Approximate values from a learned model for possibly hypothetical materials:

triclinic Cu3W2O9 [P-1, No. 2] | ML-r²SCAN+U+rVV10 | average volume per atom 13 Å3/atom